1. tetragonal Sr2Ce4HfN8 (No. 139), (211) slab: ML-r2SCAN surface energy per unit area 1.15 J m⁻²
2. orthorhombic CaCuSi3 (No. 65), (010) slab: ML-r2SCAN surface energy per unit area 1.31 J m⁻²
3. cubic SeIr2Cd (No. 225), (331) slab: ML-r2SCAN surface energy per unit area 0.38 J m⁻²
4. stannite Ag2ZnSnTe4, (101) slab: ML-r2SCAN surface energy per unit area 0.30 J m⁻²
5. NaCrO(AsO4) (C2/c), (100) surface: ML-PBEsol surface energy per unit area 0.52 J m⁻²
6. tetragonal LaFe3Si2Ir14 (No. 139), (110) slab: ML-r2SCAN+rVV10 surface energy per unit area 2.71 J m⁻²
7. barite-type potassium perchlorate, (110) slab: ML-r2SCAN+rVV10 surface energy per unit area 0.27 J m⁻²
8. rhombohedral AlSiSe (No. 166), (0001) slab: ML-r2SCAN+D4 surface energy per unit area 0.09 J m⁻²
9. monoclinic MgHfAu4 (No. 12), (100) slab: ML-r2SCAN surface energy per unit area 1.34 J m⁻²
10. orthorhombic Sr3FeSi2O8 (No. 26), (100) slab: ML-r2SCAN+U surface energy per unit area 0.99 J m⁻²
11. ZrHfAl2 (I4/mmm), (213) surface: ML-r2SCAN surface energy per unit area 1.86 J m⁻²
12. orthorhombic LaPtGaSi (No. 63), (001) slab: ML-r2SCAN+rVV10 surface energy per unit area 1.45 J m⁻²
13. Ga2CuTe (I-42d), (110) surface: ML-r2SCAN+rVV10 surface energy per unit area 0.60 J m⁻²
14. rhombohedral Na5Sr2N (No. 166), (01-15) slab: ML-r2SCAN surface energy per unit area 0.27 J m⁻²
15. orthorhombic BiRhRuO6 (No. 31), (112) slab: ML-r2SCAN+rVV10 surface energy per unit area 1.17 J m⁻²
16. hexagonal GdZnIn (No. 189), (11-21) slab: ML-r2SCAN surface energy per unit area 1.11 J m⁻²
17. LiGa3As2S2 (P-4m2), (110) surface: ML-r2SCAN surface energy per unit area 0.60 J m⁻²
18. rhombohedral Rb4Sr6Ni5Ir5O30 (No. 166), (20-25) slab: ML-r2SCAN surface energy per unit area 0.85 J m⁻²
19. tetragonal lithium gallium selenide (No. 122), (101) slab: ML-r2SCAN+rVV10 surface energy per unit area 0.62 J m⁻²
20. LuZn4In (F-43m), (311) surface: ML-r2SCAN surface energy per unit area 0.91 J m⁻²
21. monoclinic Tl14PdW7SeO45 (No. 13), (110) slab: ML-r2SCAN surface energy per unit area 0.59 J m⁻²
22. triclinic manganese pyrophosphate (No. 2), (001) slab: ML-r2SCAN+U surface energy per unit area 0.56 J m⁻²
23. monoclinic Zr2Ta3Zn3Cu14Au2 (No. 6), (101) slab: ML-r2SCAN surface energy per unit area 1.85 J m⁻²
24. trigonal AsAlB3N3 (No. 143), (0001) slab: ML-r2SCAN+rVV10 surface energy per unit area 0.24 J m⁻²